Machine-learning estimates for real and hypothetical materials (not simulated directly).

a-Ge0.09As0.24S0.67
functional: ML-r2SCAN+D3
remark: a learned potential made the glass
energy of formation (E_form): -0.11 eV per atom

a-Ge0.3Si0.06As0.1Se0.54
functional: ML-r2SCAN+D3
remark: a learned potential made the glass
energy of formation (E_form): -0.16 eV per atom

a-Si0.2As0.05Te0.07Se0.68
functional: ML-r2SCAN+D3
remark: a learned potential made the glass
energy of formation (E_form): -0.22 eV per atom

a-Si0.52Mg0.48O1.52
functional: ML-r²SCAN
remark: a learned potential made the glass
energy of formation (E_form): -2.92 eV per atom

a-Si0.86Ta0.07La0.07O2
functional: ML-r²SCAN
remark: a learned potential made the glass
energy of formation (E_form): -2.98 eV per atom

amorphous As24Sb9Te57Se10
functional: ML-r2SCAN+D3
remark: a learned potential made the glass
energy of formation (E_form): 0.07 eV per atom

amorphous Si83Ta14Fe3 oxynitride with 25% N
functional: ML-r²SCAN
remark: a learned potential made the glass
energy of formation (E_form): -2.33 eV per atom

a-Si0.37Sr0.35Mg0.28O1.37
functional: ML-r²SCAN
remark: a learned potential made the glass
energy of formation (E_form): -3.10 eV per atom

a-Ge0.07Si0.19Te0.74
functional: ML-r2SCAN+D3
remark: a learned potential made the glass
energy of formation (E_form): 0.06 eV per atom

amorphous Ge29Ga6Te50Se15
functional: ML-r2SCAN+D3
remark: a learned potential made the glass
energy of formation (E_form): -0.05 eV per atom

amorphous Si75Ta20Al5 oxynitride with 31% N
functional: ML-r²SCAN
remark: a learned potential made the glass
energy of formation (E_form): -2.24 eV per atom

a-AlSiOxNy (Al:Si = 52:48, O:N = 65:35)
functional: ML-r²SCAN
remark: a learned potential made the glass
energy of formation (E_form): -2.29 eV per atom

a-Ge0.3As0.29Se0.09S0.32
functional: ML-r2SCAN+D3
remark: a learned potential made the glass
energy of formation (E_form): -0.08 eV per atom

amorphous La40Al27Si22Ta11 oxide
functional: ML-r²SCAN
remark: a learned potential made the glass
energy of formation (E_form): -3.36 eV per atom

melt-quenched amorphous Ge–Sb–Se–S (14 at.% Ge, 10 at.% Sb, 52 at.% Se and 24 at.% S)
functional: ML-r2SCAN+D3
remark: a learned potential made the glass
energy of formation (E_form): -0.11 eV per atom

amorphous Al60Sc40 oxide
functional: ML-r²SCAN
remark: a learned potential made the glass
energy of formation (E_form): -3.33 eV per atom

a-Al0.64Si0.27La0.09O1.635
functional: ML-r²SCAN
remark: a learned potential made the glass
energy of formation (E_form): -3.14 eV per atom

amorphous Sb55Ga6S27Se12
functional: ML-r2SCAN+D3
remark: a learned potential made the glass
energy of formation (E_form): -0.15 eV per atom

a-SiTaScOxNy (Si:Ta:Sc = 64:33:3, O:N = 60:40)
functional: ML-r²SCAN
remark: a learned potential made the glass
energy of formation (E_form): -2.09 eV per atom

amorphous Si42Al30La28 oxynitride with 8% N
functional: ML-r²SCAN
remark: a learned potential made the glass
energy of formation (E_form): -3.06 eV per atom

amorphous Ge11Ga25Te64
functional: ML-r2SCAN+D3
remark: a learned potential made the glass
energy of formation (E_form): -0.14 eV per atom

amorphous Al75Y25 oxide
functional: ML-r²SCAN
remark: a learned potential made the glass
energy of formation (E_form): -3.29 eV per atom

a-AlSiSrOxNy (Al:Si:Sr = 47:40:13, O:N = 63:37)
functional: ML-r²SCAN
remark: a learned potential made the glass
energy of formation (E_form): -2.34 eV per atom

amorphous Mg34Y26La22Si18 oxide
functional: ML-r²SCAN
remark: a learned potential made the glass
energy of formation (E_form): -3.33 eV per atom